Predictions of a model fitted to DFT for real and hypothetical materials (not first-principles results)

compound & space group & system & method & remark & ionization potential (IP) [eV] \\
\hline
Pr6RuBr10 & P-1 & (001) surface, from the bulk band edges & ML-r2SCAN+rVV10 & 4f levels left out & 3.96 \\
monoclinic V$_2$SeOF$_6$ & Cm & (24$\bar{1}$) slab, from the bulk band edges & ML-r2SCAN & - & 8.00 \\
triclinic MgIn$_2$Ga$_{10}$As$_4$S$_{13}$ & P$\bar{1}$ & (001) slab, from the bulk band edges & ML-r2SCAN & - & 6.13 \\
tetragonal Mg$_2$Cd$_3$TeS$_4$ & I$\bar{4}$m2 & (100) slab, from the bulk band edges & ML-HSE06 & - & 5.61 \\
NaSr2IO6 & P21/c & (100) surface, from the bulk band edges & ML-r2SCAN & - & 5.88 \\
Ba$_5$(AsO$_4$)$_3$Cl apatite & - & (30$\bar{3}$1) slab, from the bulk band edges & ML-HSE06 & - & 6.79 \\
SrCaMgSi2O7 & Cmm2 & (010) surface, from the bulk band edges & ML-HSE06 & - & 5.94 \\
AgCoP2S6 & P2/c & (100) surface, from the bulk band edges & ML-HSE06 & - & 6.42 \\
monoclinic CaCrO$_4$ & C2/m & (001) slab, from the bulk band edges & ML-HSE06 & - & 8.69 \\
tetragonal CuHg$_2$BS$_4$ & I$\bar{4}$ & (102) slab, from the bulk band edges & ML-r2SCAN+rVV10 & - & 5.40 \\
monoclinic Ni$_2$GaO$_2$N & P2$_1$ & (001) slab, from the bulk band edges & ML-r2SCAN & - & 5.42 \\
CuCoPtS4 & Imma & (011) surface, from the bulk band edges & ML-r2SCAN+rVV10 & - & 5.20 \\